Rough figures, taken from calculations and perturbed at random

approximate HSE06 predicts that a complex of In on the Ga site and an extra, interstitial Li atom in monoclinic Ga2O3 has an association energy for In_Ga(0) + Li_i(+1) → In_Ga–Li_i(+1) of 0.15 eV. approximate HSE06 predicts that one Ca atom in place of a host Hf atom with Si substituting for Hf as its nearest neighbour in monoclinic HfO2 (remark: some electrons of Ca_Hf–Si_Hf(-3) may be the host's own) has a charge-conserving binding energy for Ca_Hf(-2) + Si_Hf(-1) → Ca_Hf–Si_Hf(-3) of 0.28 eV. approximate HSE06 predicts that the W_Hf substitutional defect and La substituting for Zr on neighbouring sites in HfZrO4 (Pc) (an ordered alloy) has a pair binding energy at total charge -3 of 0.31 eV.